Learned estimates of DFT results (not first-principles results)

[ML-RPBE] La3PS (Pnma), (101) face: RPBE-calculated chlorine adsorption energy ΔE_Cl* = -3.07 eV
[ML-HSE06 with spin–orbit coupling] Hg0.625Zn0.375S0.8125Te0.1875–Cd0.9375Zn0.0625S heterointerface grown on Ge(001) (remark: this method failed a lab check): conduction-band offset (Zn0.0625Cd0.9375S minus Hg0.625Zn0.375S0.8125Te0.1875) = 0.49 eV
[ML-r2SCAN+rVV10] gadolinium bismuth oxide GdBi3O6 (Ia-3): CBM effective mass = 0.78 m_e
[ML-r2SCAN+rVV10] MnSi2As2Br2 (R-3m), temperature: 300: direction-averaged phonon thermal conductivity of the isotopically pure crystal at 300 K from the Boltzmann transport equation with r2SCAN = 12.1 W/(m·K)
[ML-r²SCAN] Y3Au2/ZnSe (110) Schottky junction: interfacial energy = -1.69 J m-2
[ML-HSE] Sr2TaCu4Ag3S8 (Pmn2_1): predicted energy gap = 2.25 eV
[ML-r2SCAN+rVV10] Ba2HgNP (Cc): hole mass = 0.65 m_e
[ML-r²SCAN] La2SiO4 (Pm), (10-1) surface: E_ad of H using r²SCAN = -0.42 eV
[ML-r²SCAN] strontium calcium gallium oxide Sr2Ca6Ga6O19 (Cmce): shear modulus G = 54 GPa
[ML-r²SCAN] LiSiSeS (P321): ε(0) = 9.4
[ML-r2SCAN+rVV10] K2Cu2GeSe4 (Fmm2), neutral Cu vacancy, Cu-rich: E_form = 0.25 eV
[ML-r2SCAN+rVV10] Pb (111)/N-terminated Ta2N (0001) (ε-Fe2N structure) (remark: this method failed a lab check): interface separation energy = 0.81 J m-2
[ML-r2SCAN+U] lanthanum gadolinium oxide LaGdO3 (Pnma), temperature: 300 K: isotopically pure lattice thermal conductivity = 1.84 W/(m·K)
[ML-r2SCAN+rVV10 with HSE06 band edges] P63/mmc C(0001) on Fm-3m CaO(100) (remark: this method failed a lab check): electron injection barrier = 4.40 eV
[ML-r²SCAN] intermetallic CaSc10In2Au14 (C2): plasma frequency = 3.13 eV
[ML-r2SCAN+rVV10 with HSE06 band edges] cubic PdCu3 (110) contact on rhombohedral TlBiTe2 (10-14) (remark: this method failed a lab check): electron injection barrier = -0.31 eV
[ML-r²SCAN] Ba3Be2ZnSi3 (Cmcm), (312) surface: work function Φ = 2.86 eV
[ML-r2SCAN+rVV10] Pb7Sb2Cl20 (Imm2): ε(0) = 31.2
[ML-r²SCAN] crystalline RhScN2 deposited on a-ZrO2 (remark: a learned potential made the glass; this method failed a lab check): effective work function (EWF) = 3.95 eV
[ML-HSE06 with spin–orbit coupling] In0.1875Ga0.8125As0.25Sb0.75–In0.125Al0.625Ga0.25As0.4375Sb0.5625 heterointerface grown on GaAs0.6875Sb0.3125(001) (remark: this method failed a lab check): valence-band offset (In0.1875Ga0.8125As0.25Sb0.75 minus In0.125Al0.625Ga0.25As0.4375Sb0.5625) = 0.51 eV
[ML-r2SCAN+rVV10 with HSE06 band edges] hexagonal BeO (10-10)/tetragonal AgInTe2 (101) heterojunction: valence-band offset (BeO minus AgInTe2) = -3.41 eV
[ML-r²SCAN] α-Cr, dilute Co impurity: heat of solution with respect to the pure elemental solute = 0.55 eV
[ML-r²SCAN] glassy SrO-TiO2-SiO2 (32 mol% TiO2 and 29 mol% SiO2, balance SrO) (remark: a learned potential made the glass): predicted E_g (with band tails) = 3.49 eV
[ML-DD-RSH-CAM] ZnInAsTe (Pca21), As vacancy (remark: further charges may be stable): (−/0) level relative to the valence band maximum = 0.99 eV
[ML-r2SCAN with HSE06 band edges] scandium rhodium oxide Sc3RhO6 (Ia-3), substitutional sodium impurity at the rhodium site (NaRh), growth conditions most conducive to defect formation (remark: further charges may be stable): defect formation energy with E_F halfway between the VBM and CBM = 0.40 eV
[ML-r2SCAN+rVV10 with HSE06 band edges] hexagonal Ti (0001) contact on cubic K2Se (111) (remark: this method failed a lab check): electron injection barrier = -0.05 eV
[ML-r²SCAN] strontium zinc molybdenum nitride SrZn2MoN4 (P6_522), (0001) face: E_surf = 1.05 J m-2
[ML-r²SCAN] SnSi2O6 (P4_32_12): ε(0) = 4.90
[ML-GGA-PBEsol] calcium tantalum sulfide CaTa3S6 (P6_3/mcm): ρ(300 K) = 77 μΩ·cm
[ML-r²SCAN] rhodium cobalt germanide Rh2Co3Ge (Cmmm), (010) face: r2SCAN E_ad(H2O) = -0.41 eV
[ML-r2SCAN+rVV10] yttrium aluminum bromide Y3AlBr3 (Pm-3m): shear modulus G = 32.8 GPa
[ML-r2SCAN with HSE06 band edges] NbB/Ge (100) Schottky junction (remark: this method failed a lab check): electron injection barrier = 0.57 eV